Predictions of a model fitted to DFT

formula	functional	interface dipole potential step ΔV [eV]
dysprosium oxide (110)/barium orthotitanate (10-1) stack	ML-r2SCAN+rVV10	0.1
CaSnF$_6$(01-12)/Ga$_3$PO$_7$(11-20) stack	ML-r2SCAN+rVV10	-0.2
lithium peroxide (0001)/silica(101) [P4$_1$2$_1$2] stack	ML-r2SCAN+rVV10	-3.9
barium orthotitanate (001)/lanthanum borate (011) stack	ML-r2SCAN+rVV10	-0.3
Nb$_2$AlC(10-10)/cubic zirconia(111) stack	ML-r2SCAN+rVV10	0.5
yttrium scandate (100)/trigonal silicon nitride (10-10) stack	ML-r2SCAN+rVV10	-1.9
F-43m CdSe(110) on Fm-3m BaO(100)	ML-r2SCAN+rVV10	2.2
rhodium silicide (110)/barium stannate (100) stack	ML-r2SCAN+rVV10	1.1